Machine-learning estimates, not calculations

formula, method, remark, interface separation energy [J m⁻²]
monoclinic Ni3Sn4(100) on rhombohedral RbTmS2(0001), ML-r2SCAN+rVV10, this method failed a lab check: work of separation, 0.42